# Values estimated by a neural network for real and hypothetical materials

With ML-r²SCAN, we obtain for amorphous Fe49B28Sc15Ga8 (remark: a learned potential made the glass; the modulus is about 15% above a fully relaxed glass's) a Young's modulus of 145 GPa.

With ML-r²SCAN+rVV10, we obtain for a-Al0.42Si0.34Hf0.24O1.79 (remark: a learned potential made the glass) a Young's modulus of 110 GPa.

Calculations on a-Se0.45Ge0.27S0.18As0.1 with ML-r²SCAN+rVV10 (remark: a learned potential made the glass) yield a Young's modulus of 16.8 GPa.

With ML-r²SCAN+rVV10, we obtain for amorphous aluminum zinc oxynitride (Al0.71Zn0.29O0.985N0.246) (remark: a learned potential made the glass) a Young's modulus of 145 GPa.

With ML-r²SCAN+rVV10, we obtain for a-Zn0.48Sn0.23B0.21La0.08O1.38 (remark: a learned potential made the glass) a Young's modulus of 95 GPa.

With ML-r²SCAN, we obtain for amorphous Zr23Al25Cu32Ti20 (remark: a learned potential made the glass; the modulus is about 15% above a fully relaxed glass's) a Young's modulus of 105 GPa.

Calculations on amorphous Ti37Y37Hf26 oxide with ML-r²SCAN+rVV10 (remark: a learned potential made the glass) yield a Young's modulus of 127 GPa.

With ML-r²SCAN+rVV10, we obtain for amorphous Te63Zr37 oxide (remark: a learned potential made the glass) a Young's modulus of 57 GPa.

Calculations on amorphous Zr68Cu32 with ML-r²SCAN (remark: a learned potential made the glass; the modulus is about 15% above a fully relaxed glass's) yield a Young's modulus of 70 GPa.

With ML-r²SCAN, we obtain for a-Al0.42B0.27N0.26Te0.05 (remark: a learned potential made the glass; the modulus is about 15% above a fully relaxed glass's) a Young's modulus of 139 GPa.

With ML-r²SCAN+rVV10, we obtain for amorphous Ge33As26Se41 (remark: a learned potential made the glass) a Young's modulus of 27.1 GPa.

Calculations on amorphous Sr69La20Mg11 oxynitride with 59% N with ML-r²SCAN+rVV10 (remark: a learned potential made the glass) yield a Young's modulus of 46.9 GPa.